Li3GaP2 in Cmce, P vacancy, in the growth that favours it most / ML-r2SCAN with HSE06 band edges (remark: further charges may be stable) / formation energy (charge +2, Fermi level at VBM) 0.84 eV
DyBi₂O₄Cl in P4/mmm, N on the O site (NO), in the growth that favours it most / ML-r2SCAN with HSE06 band edges (remark: further charges may be stable) / formation energy (charge +2, Fermi level at VBM) 1.24 eV
Zn3BeTe4 in P-43m, Cr on Zn's site, in the growth that favours it most / ML-r2SCAN+rVV10 with HSE06 band edges (remark: further charges may be stable) / formation energy (charge +2, Fermi level at VBM) 1.31 eV
GeTiO₄ in P1̄, Ge vacancy (VGe), in the growth that favours it most / ML-r2SCAN with HSE06 band edges (remark: further charges may be stable) / formation energy (charge +2, Fermi level at VBM) 3.65 eV